These calculated values have been blurred a little, so none is exact

zircon-type HfSiO4, N on the O sublattice as a nearest neighbour of one F atom in place of a host O atom by approximate HSE06 -> +1/0 thermodynamic level (from VBM) 2.23 eV
cuprite Cu2O, Cl on O's site next to N on O's site by approximate HSE06 (remark: Cl_O–N_O can rearrange into a lower defect) -> transition level above valence band (+1/0) 0.47 eV
InGaZnO4 (P2/m), substitutional N on the O site in the first coordination shell of the F interstitial, an ordered alloy by approximate HSE06 (remark: N_O–F_i(0) can rearrange into a lower defect; the host may rearrange around N_O–F_i(0); N_O–F_i can rearrange into a lower defect) -> 0/-1 charge-state transition energy above the VBM 1.3 eV
cubic Y2O3, Ge on Y's site next to interstitial O by approximate HSE06 -> transition level above valence band (+2/+1) 0.52 eV
hexagonal La2O3, Sr_La substitutional defect and a vacancy on the La sublattice side by side by approximate HSE06 (remark: the host may rearrange around Sr_La–v_La(0); the host may rearrange around Sr_La–v_La(-2)) -> 0/-2 ionization level above the VBM 1.41 eV
bromellite (BeO), O vacancy paired with the O vacancy by approximate HSE06 -> thermodynamic -1/-2 level above the valence band 7.57 eV
monoclinic HfO2 (P21/c), complex of a Ti_Hf substitution and a vacancy on the O site by approximate HSE06 -> transition level for +1/0 relative to the VBM 3.96 eV
β-Si3N4, complex of an extra O atom between lattice sites and the V_Si defect at nearest-neighbour separation by approximate HSE06 (remark: the host may rearrange around v_Si–O_i(-5); v_Si–O_i(-5) may not be converged; the host may rearrange around v_Si–O_i(-6); v_Si–O_i(-6) may not be converged; v_Si–O_i can rearrange into a lower defect) -> ε(-5/-6) − E_V 4.47 eV
Hf0.5Zr0.5O2 in hafnia's polar orthorhombic form, with Hf and Zr in alternate (001) planes, Ga on Hf's site next to Si on Hf's site by approximate HSE06 -> transition level above valence band (0/-1) 1.71 eV
silicon, gold replacing a silicon atom next to bismuth at a silicon site by approximate HSE06 -> E(+1/0) − E_VBM 0.11 eV
β-Ga2O3, single H interstitial and the Be_Ga substitutional defect side by side by approximate HSE06 -> +1/0 thermodynamic level (from VBM) 0.33 eV
monoclinic ZrO2 (P21/c), nearest-neighbour configuration of the Nb_Zr substitutional defect and the V_O defect by approximate HSE06 -> ε(+1/0) above the valence band maximum 3.92 eV
BN (F-43m), nearest-neighbour configuration of substitutional C on the B site and the Be_B substitutional defect by approximate HSE06 -> (0/-2) level measured from the valence band maximum 5.54 eV
zinc-blende GaAs, vacant arsenic site by approximate HSE06 (remark: v_As can rearrange into a lower defect) -> ε(+1/-1) referenced to the valence band edge 1.71 eV
4H-SiC (P63mc), Be on Si's site next to P on Si's site by approximate HSE06 (remark: at or just beyond a band edge in HSE06) -> location of ε(+1/0) above the valence band edge -0.63 eV
zircon, ZrSiO4, N replacing an O atom by approximate HSE06 (remark: N_O(+5) can rearrange into a lower defect; N_O(+5) may not be converged; the host may rearrange around N_O(+4); the host may rearrange around N_O(+5)) -> transition level for +5/+4 relative to the VBM 0.28 eV